The numbers that follow are not calculations or measurements: all are machine-learned estimates of what the specified method would give. Some random noise has been added.

In the surrogate DFT-r2SCAN description of Cl at an interstitial site at an interface site in the ScNiSi/Si (001) stack (remark: an idealized interface), the dopant segregation energy is -4.4 eV.
The surrogate r2SCAN+rVV10 data give the impurity-modified work of separation for SnO (001) (litharge type) covered first with O at 0.44 monolayer coverage and then with Cu (001) (remark: this method failed a lab check: a work of adhesion's change between two substrates) as 1.35 J/m2.
For the binding energy of the complex (neutral pair from neutral constituents, positive means attraction) for Si on Ge's site next to interstitial vanadium in diamond-cubic Ge (Fd-3m), the surrogate DFT-HSE06 value is 0.4 eV.
We report the surrogate DFT-r2SCAN segregation energy (minimum dopant energy over interface sites minus its energy within the semiconductor) for the Fe interstitial at the interface of Ni₅Ga₃ on Si (111) (remark: an idealized interface) as -2.06 eV.
The short answer is that the surrogate DFT-r2SCAN interfacial work of separation (both surfaces relaxed, impurity retained by the one that binds it more strongly) for the Sb (0001)-on-NaCl (001) (rock salt type) interface carrying 4.8 atoms of Ti per square nanometre (remark: not checked against measurements) is about 0.13 J/m2.
Surrogate DFT-HSE06 predicts the binding energy (positive if they attract) (between neutral defects) for interstitial C next to interstitial Mn in diamond-cubic Ge (Fd-3m) to be 2.2 eV.
Note on one Zn atom in place of a host Ge atom at the interface of Er₃Si₅ on Ge (001) (remark: an idealized interface): segregation energy (final minus initial energy as the dopant leaves the semiconductor interior for the best interface site) with surrogate DFT-r2SCAN is -1.4 eV.
The surrogate r2SCAN+rVV10 prediction for the relaxed work of separation of the RuAl (110)/LaScO₃ (001) (orthorhombic perovskite type) boundary decorated with F at an areal density of 3.2 nm^-2 (remark: this method failed a lab check: a work of adhesion's change between two substrates) is 1.8 J/m2.
In surrogate DFT-HSE06, the binding energy of the complex (neutral pair from neutral constituents, positive = bound) associated with C replacing O neighboring B at an interstitial site (C(O)–B(i)) in bixbyite diindium trioxide (#206) is about 3.15 eV.
At the surrogate DFT-HSE06 level, the binding energy (neutral defects, positive = bound) for Ni at an interstitial site next to a vanadium dopant on an Al site in rhombohedral perovskite AlLaO3 is 1.1 eV.
For reference, the surrogate DFT-HSE06 Eb (positive if bound) for neutral pair from neutral constituents for a defect pair of a bismuth atom occupying a nitrogen lattice site and an antimony atom occupying a nitrogen lattice site in hexagonal BN is 1.2 eV.
With exchange and correlation described by surrogate DFT-r2SCAN, the dopant segregation energy (positive if the dopant prefers the semiconductor interior to every interface site) for a single Cl interstitial at an interface site in the Ta₀.₇La₀.₃O₂.₂/Si (001) stack (remark: an idealized interface; a learned potential made the glass) is about -4.79 eV.
